Estimates, from a fitted model

Table. ML-estimated melting temperature [K].
SbF5 (P63/mmc): 350
CdEuTlSe$_{4}$ (Ama2): 1015
Rb$_{2}$SeI$_{6}$: 686
Pd3In2Se2: 1068
NbH5: 481
tellurium tetrabromide (TeBr$_{4}$): 451
CaAu2S4 (I41/a): 1021
Cu2Sn(AsSe3)2: 757